Learned estimates of DFT results (not first-principles results):

ML-r²SCAN predicts that AlSb(110) with a Cr3Si overlayer has an interface energy E_int of 2.02 J/m².